Estimated by a model fitted to DFT

FeB(210) [Pnma] grown on NaBr(100) [Fm-3m] / ML-predicted r²SCAN+rVV10 (remark: this method failed a lab check: work of separation) / separation work: 0.55 J/m2